# Approximate values from a learned model

AgKSbPSe4 in P2_1/c, #14, at 300 K / ML-r2SCAN+rVV10 / frequency below which heat is carried (50%): 20.6 cm-1
CrPS4 in C2/m, #12, at 300 K / ML-r2SCAN+rVV10 / frequency below which heat is carried (50%): 57.5 cm-1
LiHF2 in Ccce, #68, at 300 K / ML-DFT (r2SCAN) / frequency below which heat is carried (50%): 107 cm-1
Ca2BO3Cl in P2_1/c, #14, at 300 K / ML-DFT (r2SCAN) / frequency below which heat is carried (50%): 72.2 cm-1
SnMo2MnO6 in R3, #146, at 300 K / ML-r2SCAN+U / frequency below which heat is carried (50%): 53.0 cm-1
MoInN3 in P2_1/m, #11, at 300 K / ML-DFT (r2SCAN) / frequency below which heat is carried (50%): 60.4 cm-1
Nd3SbSe3 in R3c, #161, at 300 K / ML-DFT (r2SCAN) / frequency below which heat is carried (50%): 49.0 cm-1
TaNbV2Te2O12 in P4/mmm, at 300 K / ML-r2SCAN+U / frequency below which heat is carried (50%): 61.6 cm-1
Ru2Fe2Sr8Se13 in C2/m, #12, at 300 K / ML-r2SCAN+U / frequency below which heat is carried (50%): 36.5 cm-1
Rb2LiAgCl4 in R-3, at 300 K / ML-r2SCAN+rVV10 / frequency below which heat is carried (50%): 26.0 cm-1
VAsO5 in C2, #5, at 300 K / ML-DFT (r2SCAN) / frequency below which heat is carried (50%): 62.3 cm-1
ZrTaO3F3 in Pc, at 300 K / ML-DFT (r2SCAN) / frequency below which heat is carried (50%): 68.3 cm-1
CaB2C2 in I4/mcm, #140, at 300 K / ML-DFT (r2SCAN) / frequency below which heat is carried (50%): 236 cm-1
TlMnY3Se7 in P6_3, #173, at 300 K / ML-DFT (r2SCAN) / frequency below which heat is carried (50%): 28.6 cm-1
Al2SiS in P-4m2, #115, at 300 K / ML-DFT (r2SCAN) / frequency below which heat is carried (50%): 95 cm-1
ZrBi4S8 in F-43m, #216, at 300 K / ML-DFT (r2SCAN) / frequency below which heat is carried (50%): 22.0 cm-1
Sr3SbN in P6_3/mmc, #194, at 300 K / ML-r2SCAN+rVV10 / frequency below which heat is carried (50%): 64.6 cm-1
RuBaSe3 in C2/m, #12, at 300 K / ML-DFT (r2SCAN) / frequency below which heat is carried (50%): 39.1 cm-1
BeSr3Ba5Si2O13 in P1, #1, at 300 K / ML-DFT (r2SCAN) / frequency below which heat is carried (50%): 41.8 cm-1
AgHfO5P in C2/c, #15, at 300 K / ML-DFT (r2SCAN) / frequency below which heat is carried (50%): 104 cm-1
ordered Sr0.5Ca0.5P in P-62m, #189, at 300 K / ML-r2SCAN+rVV10 / frequency below which heat is carried (50%): 62.0 cm-1
Bi2Dy4Cs3Br7Cl14 in P2, #3, at 300 K / ML-r2SCAN+rVV10 / frequency below which heat is carried (50%): 18.6 cm-1
TiFeAlBaO6 in Pc, #7, at 300 K / ML-r2SCAN+U / frequency below which heat is carried (50%): 50.5 cm-1
SnB12N2 in C2/c, #15, at 300 K / ML-DFT (r2SCAN) / frequency below which heat is carried (50%): 133 cm-1